Output of a DFT surrogate for materials that may not exist (not calculations)

triclinic C$_{19}$H$_{18}$ClNO (P$\bar{1}$) by ML-HSE06 → high-frequency relative permittivity 2.9
Pd(111) on WB(112) (α-MoB structure) by ML-r²SCAN+rVV10 (remark: this method failed a lab check) → W$_{sep}$ 4.2 J m-2
monoclinic BiI$_2$F$_3$ (P2$_1$/m) by ML-r²SCAN and r²SCAN+rVV10 → total (electronic + ionic) dielectric constant 19
Ac$_5$P$_2$Te$_4$ in bilayer form by ML-r²SCAN+rVV10 (remark: this method failed a lab check) → work of separation W$_{sep}$ 0.30 J m-2
orthorhombic CrF$_2$ (Pbcn) by ML-r²SCAN+U → rigidity modulus 21 GPa
NbCrN–BP(001) interface by ML-r²SCAN with HSE06 band edges (remark: this method failed a lab check) → Schottky barrier to the conduction band 1.1 eV
orthorhombic La$_3$AlSe$_6$ (Cmc2$_1$) by ML-HSE06 → high-frequency relative permittivity 6.0
monoclinic Nd$_3$CuGeSe$_7$ (C2/c), Nd monovacancy (V$_{Nd}$) by ML-r²SCAN+rVV10 with HSE06 band edges (remark: further charges may be stable; 4f levels left out) → (0/-) thermodynamic transition level above the valence band edge 0.4 eV
P41212 SiO2(100) on Pnma BaCl2(001), fit 3 by ML-r²SCAN+rVV10 with HSE06 band edges → valence band offset E$_v$(film) − E$_v$(substrate) -0.8 eV
orthorhombic Li$_5$Mg (Amm2), (001)-oriented surface by ML-RPBE → RPBE adsorption energy of H -0.5 eV
tetragonal Cd$_4$BeS$_5$ (I$\bar{4}$), Cd-site Li (Li$_{Cd}$), in the growth that favours it most by ML-r²SCAN with HSE06 band edges (remark: further charges may be stable) → defect formation energy with E$_F$ halfway between the VBM and CBM 0.2 eV
monoclinic RbBaNaNb$_2$O$_7$ (C2/c) by ML-r²SCAN+rVV10 → valence-band hole effective mass 4 mₑ
non-crystalline Zn$_{32.2}$Ga$_{9.2}$In$_{2.3}$Si$_{2.3}$O$_{54}$ by ML-r²SCAN+rVV10 (remark: a learned potential made the glass) → tensile modulus 92 GPa
Y2BC (P1) by ML-r²SCAN → bulk modulus K 76 GPa
tetragonal Mg$_3$Al$_2$Hf$_2$GeO$_{12}$ (I$\bar{4}$2d) by ML-r²SCAN → bulk modulus K 178 GPa
ZnSe/AlAs$_{1-x}$Sb$_x$ (x = 0.6875) heterojunction, (001) orientation, at the in-plane lattice constant of In$_{0.875}$Al$_{0.125}$As by ML-HSE06 + SOC (remark: this method failed a lab check) → valence band offset E$_v$(first layer) − E$_v$(second layer) -0.8 eV